Neural-network predictions (not first-principles results).

InAs(001)–Ag3Sn interface | ML-DFT-r2SCAN | γ_int 0.60 J m-2
O-terminated diamond(001)–MnSb interface | ML-DFT-r2SCAN | γ_int -1.09 J m-2
NbB2 on ZnS(001) | ML-DFT-r2SCAN | γ_int 0.84 J m-2
Ti3AlC2 on AlAs(110) | ML-DFT-r2SCAN | γ_int -0.10 J m-2
Y2In on InAs(001) | ML-DFT-r2SCAN | γ_int -1.64 J m-2
InAlP2(110)–YPd3 interface | ML-DFT-r2SCAN | γ_int 0.15 J m-2
ZrBi on CdZnTe2(110) | ML-DFT-r2SCAN | γ_int 0.30 J m-2
TiAl2 on InGaAs2(110) | ML-DFT-r2SCAN | γ_int 0.94 J m-2